Machine-learning estimates, not calculations

The Be_Hf-W_Hf associate in hafnium oxide (#29) was studied in ML-HSE06 (remark: shallow levels aren't counted), where its transition level above valence band (+1/0) equals 1.08 eV.